| Formula | Space group | System | Method | Result |
|---|---|---|---|---|
| Mg2GeSiP4 | I-4 | (102) slab, from the bulk band edges | ML-DFT-HSE06 | electron affinity 3.71 eV |
| La2CoZnP | P4/mmm | - | ML-DFT-r2SCAN | interband contribution to ε2 at 3 eV 10.8 |
| VIr5Ag4 | P4/mmm | - | ML-DFT-r2SCAN | longitudinal acoustic velocity 4.39 km s⁻¹ |
| Ba7SbAsS7 | Amm2 | - | ML-r2SCAN+rVV10 | shear wave velocity 2.21 km s⁻¹ |
| LiNaSnO3 | Pna2_1 | - | ML-r2SCAN shifted to the HSE06 gap | refractive index n in the crystallographic c direction at λ = 589 nm 1.79 |
| SiSnO3 | I4/m | - | ML-r2SCAN with spin–orbit coupling | SOC-induced spin-splitting parameter α (conduction band) 0.0000 eV Å |
| Sr3Y2UN6 | C2/m | - | ML-DFT-r2SCAN | density ρ 6.46 g/cm^3 |
| Ir3Mg9Rh2 | Immm | - | ML-DFT-r2SCAN | interband contribution to ε2 at 0.75 eV 43.9 |